All values below are estimates from a machine-learned model of what the named method would give, not calculations or measurements. Some random noise has been added.

Estimated DFT (r2SCAN) puts the segregation energy (negative when the best interface site is more stable than a site inside the semiconductor) for the nitrogen-on-Si substitution at the interface of Si(100) with an overlayer of amorphous In$_{0.8}$Nb$_{0.2}$O$_{1.7}$ (remark: an idealized interface; a learned potential made the glass) at -1.9 eV.
The estimated DFT (r2SCAN) number for the bulk-to-interface segregation energy of interstitial zinc at an interface site in the Cr (bcc)/SiGe(110) stack (remark: an idealized interface) is about -2.3 eV.
In the case of an interface holding 9.4 atoms of carbon per square nanometre between Sb(0001) and FeSi-type CoSi(001) (remark: this method has passed no lab check, and failed one on pairs that react), the relaxed separation energy per unit area from estimated r²SCAN+rVV10 is 0.45 J/m2.
For the binding energy Eb (neutral pair from neutral constituents, positive if bound) for a nearest-neighbor Cr_Si–Sb_C pair in 3C-carborundum (F-43m), the estimated hybrid DFT (HSE06) value is 2.4 eV.
The short answer is that the estimated DFT (r2SCAN) segregation energy (minimum dopant energy over interface sites minus its energy within the semiconductor) for substitutional phosphorus sitting between the Y$_3$Si$_5$ film and the SiGe(100) surface (remark: an idealized interface) is about -1.2 eV.
The estimated DFT (r2SCAN) prediction for the dopant segregation energy of an extra molybdenum atom between lattice sites at the boundary between Si(110) and a film of YGe (remark: an idealized interface) is -3.0 eV.
Estimated DFT (r2SCAN) puts the segregation energy per dopant atom for phosphorus occupying one Si site at the amorphous Tm$_{0.7}$Al$_{0.3}$O$_{0.91}$N$_{0.39}$/SiGe$_3$(001) interface (remark: an idealized interface; a learned potential made the glass) at -0.7 eV.
Note that the estimated r²SCAN+rVV10 interfacial work of separation (both surfaces relaxed, impurity retained by the one that binds it more strongly) for rutile-type RuO$_2$(110) coated with Pd(001), with boron impurities at 4.1e14 cm⁻² at the boundary (remark: this method has passed no lab check, and failed one on pairs that react) is 2.1 J/m2.
Method: estimated r²SCAN+rVV10; property: work of separation (relaxed separated slabs minus the joined interface, per unit area, with the impurity on its preferred side); structure: tugarinovite-type MoO$_2$($\bar{1}$01) coated with CuAu(101), with 1.3e15 chlorine atoms per square centimetre at the boundary (remark: this method has passed no lab check, and failed one on pairs that react); value: 1.6 J/m2.
We consider one zinc atom in an interstitial position at the plane of contact between Mo$_3$Ge (A15) and Ge(100) (remark: an idealized interface), for which the estimated DFT (r2SCAN) interface segregation energy (referenced to the dopant inside the semiconductor, negative if the best interface site attracts it) is -2.1 eV.
Density functional theory with estimated DFT (r2SCAN) puts the segregation energy (final minus initial energy as the dopant leaves the semiconductor interior for the best interface site) for a single bismuth atom replacing Si at the Si(100) face beneath a layer of amorphous Mg$_{0.8}$Al$_{0.2}$O$_{1.1}$ (remark: an idealized interface; a learned potential made the glass) at -0.20 eV.
If estimated DFT (r2SCAN) is used for the tantalum interstitial placed at the PtSi-on-SiGe(110) interface (remark: an idealized interface), the resulting segregation energy (energy change on moving the dopant from inside the semiconductor to its most stable interface site) is about -2.5 eV.
Within estimated DFT (r2SCAN), the dopant segregation energy (best interface site relative to the semiconductor interior, negative if the interface is preferred) for interstitial manganese at the interface that Si(110) forms with IrSi (MnP type) (remark: an idealized interface) comes to about -2.1 eV.
Here the interfacial segregation energy (energy at the preferred interface site, taking the semiconductor interior as zero) for a substitutional arsenic atom at the boundary between SiGe(110) and a film of V (remark: an idealized interface) is given by estimated DFT (r2SCAN) as -1.0 eV.
Based on estimated DFT (r2SCAN), the segregation energy (negative when the best interface site is more stable than a site inside the semiconductor) for one vanadium atom in an interstitial position at the interface of Si(100) with an overlayer of Ta$_2$C (remark: an idealized interface) is estimated at -3.4 eV.
Based on estimated DFT (r2SCAN), the relaxed separation work for the Cu(111)/Ti-terminated 211 MAX-type Ti$_2$SC(0001) interface after the addition of 9.7e14 atoms/cm² of oxygen (remark: not checked against measurements) is estimated at 0.7 J/m2.
